Estimates, from a fitted model

# ML-estimated lattice constant a [Angstrom]; ML-estimated bulk modulus K [gigapascals]
NdZn3Cr4O12 (Im-3), 7.64 210
Pr3Si4B10Pd29 (P4/nmm), 8.91 170
LiBiTe2 (Fm-3m), 5.387 31
BaMgO3 (P63/mmc), 4.982 90
DyZn11Cr (I4/mmm), 9.92 90
La0.75Sr0.2Nd0.8Ga0.25O3 (R-3c), 6.97 140
Ag3CrC2BrO6 (Fd-3), 11.38 54
Cs2NbO2F (Fm-3m), 6.216 44
YbMnCu (Fd-3m), 7.47 63
HoSiNi2B2 (I4/mmm), 3.978 170
YbRh1.9Ni0.1Si2 (I4/mmm), 4.089 180
Cs2Ta6PbF18 (R-3), 9.50 45
Er0.9Tm0.1Fe10V2 (I4/mmm), 8.68 150
SrSnSb (P6_3/mmc), 4.908 36
VSbPd (F-43m), 6.119 110
Cs4Cu2F12Pd (I4_1/amd), 9.09 24
K2FeNiP2 (R3m), 4.640 34
Nb6RhBi2 (P-62m), 7.68 160
LaTiAl3 (P6_3/mmc), 5.910 80
CeNiBi (F-43m), 6.58 75
La2ScAl4Ge2 (I4/mmm), 5.640 78
Tb2TiN2O2 (P-3m1), 3.589 170
CsMnGe3N3 (Fm-3m), 8.80 59
VPdRh2 (R-3m), 3.620 230